Approximate values from a learned model for possibly hypothetical materials.

[ML-r2SCAN+U] ScTaNb8Fe5O32 (P-31c): average electron effective mass = 9.2 m_e
[ML-r2SCAN] RbTlGaAlS₄ (C2/c): average electron effective mass = 0.87 m_e
[ML-r2SCAN+rVV10] C₉H₁₂N₂O₇S (P3̄m1): average electron effective mass = 6.1 m_e
[ML-r2SCAN] ZnGeAsSb (I2₁2₁2₁): average electron effective mass = 0.057 m_e
[ML-r2SCAN+rVV10] LiGa(NH₂)₄ (Fdd2): average electron effective mass = 0.48 m_e
[ML-r2SCAN+rVV10] Pb₂PaS₄Br (C2/m): average electron effective mass = 9.3 m_e
[ML-r2SCAN+rVV10] yttrium(III) telluride (Imm2): average electron effective mass = 0.42 m_e
[ML-r2SCAN+U] MgMnGa₂O₆ (R3): average electron effective mass = 3.8 m_e
[ML-r2SCAN] Tl₃As₂P₄H₃O₁₈ (I4₁md): average electron effective mass = 1.00 m_e
[ML-r2SCAN] Na₂VO₃ (Pnma): average electron effective mass = 8.2 m_e
[ML-r2SCAN+U] CoGeF4 (C2): average electron effective mass = 7.8 m_e
[ML-r2SCAN] K₃SmUAgBr₃O₁₇ (C2/m): average electron effective mass = 13.7 m_e